Crystal & Symmetry & Theory & Result \\
\hline
YFeIrSi$_{2}$ & No. 119 & ML-DFT-r2SCAN & plasma energy ħω_p 2.90 eV \\
Zr5BiAs2 & I4/mcm & ML-r2SCAN, from the Fermi surface & direction-averaged plasma frequency 2.34 eV \\
Sc4PTe3 & Cmmm & ML-DFT-r2SCAN & plasma energy ħω_p 2.73 eV \\
SrAu$_{3}$P & No. 74 & ML-DFT-r2SCAN & plasma energy ħω_p 3.80 eV \\
La$_{3}$Y$_{6}$ZrMn$_{2}$Zn$_{12}$Ga$_{6}$ & No. 115 & ML-DFT-r2SCAN & plasma energy ħω_p 2.21 eV \\
W$_{15}$CuIn$_{4}$ & No. 123 & ML-DFT-r2SCAN & plasma energy ħω_p 3.47 eV \\
Zr2HfPdCu2Ga2 & P-4m2 & ML-DFT-r2SCAN & plasma energy ħω_p 3.20 eV \\
ZrRh$_{2}$Ge$_{2}$ & No. 160 & ML-DFT-r2SCAN & plasma energy ħω_p 3.74 eV \\
Sr$_{18}$Ta$_{2}$CuN$_{6}$ & No. 12 & ML-r2SCAN+rVV10 & plasma energy ħω_p 1.59 eV \\
Ag3O3Ga & P-1 & ML-DFT-r2SCAN & plasma energy ħω_p 1.00 eV \\
VWN2 & P63/mmc & ML-DFT-r2SCAN & plasma energy ħω_p 3.62 eV \\
YScCu$_{10}$ & No. 47 & ML-DFT-r2SCAN & plasma energy ħω_p 5.28 eV \\
Ca$_{4}$Y$_{8}$As$_{3}$Se$_{18}$ & No. 55 & ML-r2SCAN+rVV10 & plasma energy ħω_p 1.93 eV \\
CaYGa$_{5}$O$_{3}$ & No. 38 & ML-DFT-r2SCAN & plasma energy ħω_p 4.16 eV \\
BaPdAl$_{4}$ & No. 51 & ML-r2SCAN, from the Fermi surface & direction-averaged plasma frequency 3.34 eV \\
WRuIr$_{6}$ & No. 123 & ML-DFT-r2SCAN & plasma energy ħω_p 6.20 eV \\
MoRh$_{5}$Zn$_{6}$ & No. 71 & ML-DFT-r2SCAN & plasma energy ħω_p 3.89 eV \\
NaIn$_{6}$Sb$_{6}$ & No. 166 & ML-r2SCAN+rVV10 & plasma energy ħω_p 2.48 eV \\
AgTaFe$_{4}$ & No. 216 & ML-DFT-r2SCAN & plasma energy ħω_p 3.41 eV \\
MoRuIrPt & No. 47 & ML-DFT-r2SCAN & plasma energy ħω_p 6.05 eV \\
Y$_{6}$Sc$_{5}$ & No. 72 & ML-DFT-r2SCAN & plasma energy ħω_p 1.63 eV \\
Au$_{5}$ZnAl$_{2}$ & No. 141 & ML-DFT-r2SCAN & plasma energy ħω_p 7.04 eV \\
Y$_{2}$MgRu$_{2}$ & No. 127 & ML-DFT-r2SCAN & plasma energy ħω_p 2.70 eV \\
PtZrMo & No. 107 & ML-DFT-r2SCAN & plasma energy ħω_p 4.82 eV \\
SrRuO$_{3}$ (SRO) & No. 182 & ML-DFT-r2SCAN & plasma energy ħω_p 2.00 eV \\
Sc$_{3}$GeN & No. 221 & ML-DFT-r2SCAN & plasma energy ħω_p 4.15 eV \\
NbVNi$_{14}$ & No. 123 & ML-r2SCAN, from the Fermi surface & direction-averaged plasma frequency 2.77 eV \\
TiTa$_{8}$N & No. 129 & ML-DFT-r2SCAN & plasma energy ħω_p 5.05 eV \\
Th4OsCSb2 & P42/mmc & ML-DFT-r2SCAN & plasma energy ħω_p 2.86 eV \\
CaRuGe$_{2}$ & No. 11 & ML-DFT-r2SCAN & plasma energy ħω_p 3.63 eV \\
GdMg$_{2}$Ag & No. 225 & ML-DFT-r2SCAN & plasma energy ħω_p 3.34 eV \\
YScCu & No. 62 & ML-DFT-r2SCAN & plasma energy ħω_p 2.04 eV \\